Machine-learning estimates, not calculations

We ran ML-HSE06 on the Cl-Al pair (Cl_Si–Al_Si) in beta-silicon carbide and found that its binding energy (positive if they attract) (Al_Si(-1) + Cl_Si(+2) → Al_Si–Cl_Si(+1)) is 1.09 eV. When the Fe-B pair (Fe_Si–B_Si) in beta-silicon nitride (P6₃/m, hexagonal) is calculated with estimated HSE06 (remark: shallow levels aren't counted), the transition level above valence band (0/-1) is 1.01 eV. We ran ML-HSE06 on Al on La's site next to Zn on La's site in rhombohedral LaAlO3 (R-3c) and found that its binding energy (positive if they attract) (Al_La(-1) + Zn_La(-3) → Al_La–Zn_La(-4)) is 0.13 eV. We ran ML-estimated HSE06 on the Mn-F pair (Mnᵢ–Fᵢ) in zincblende indium(III) phosphide and found that its binding energy (positive if they attract) (between neutral defects) is 1.47 eV. When diffusion of the Ag_Al-V_Al complex in θ-aluminum oxide (C2/m, monoclinic) (q = -5) is calculated with estimated r²SCAN, the migration barrier is 2.38 eV. We ran estimated HSE06 on the Ga-Be pair (Ga_O–Be_Sn) in rutile stannic oxide and found that its binding energy (positive if they attract) (Be_Sn(-2) + Ga_O(+1) → Be_Sn–Ga_O(-1)) is 2.75 eV. When the N-H pair (Nᵢ–H_Ge) in diamond-cubic germanium is calculated with surrogate HSE06, the binding energy (positive if they attract) (H_Ge(-3) + N_i(+1) + h⁺ → H_Ge–N_i(-1)) is 1.8 eV. We ran ML-estimated HSE06 on the Sn-Na pair (Sn_Zn–Na_Zn) in zincblende zinc sulphide (F4̄3m, cubic) (remark: shallow levels aren't counted) and found that its transition level above valence band (+1/-1) is 2.34 eV. When the K-K pair (Kᵢ–Kᵢ) in bixbyite indium(III) oxide is calculated with ML-predicted HSE06, the binding energy (positive if they attract) (between neutral defects) is -0.24 eV. When Be on In's site next to Te on O's site in InGaZnO4 (P2/m) (an ordered alloy) is calculated with estimated HSE06 (remark: shallow levels aren't counted), the transition level above valence band (+3/+1) is 1.11 eV. When the Ta-F pair (Ta_Zr–F_O) in ordered Hf₀.₅Zr₀.₅O₂ (Pc, monoclinic) (alloy in an ordered configuration) is calculated with surrogate HSE06 (remark: shallow levels aren't counted), the transition level above valence band (+1/0) is 4.9 eV. We ran ML-predicted HSE06 on Cd on Ga's site next to N on Ga's site in wurtzite GaN (P63mc) and found that its binding energy (positive if they attract) (Cd_Ga(-1) + N_Ga(-1) → Cd_Ga–N_Ga(-2)) is 0.03 eV.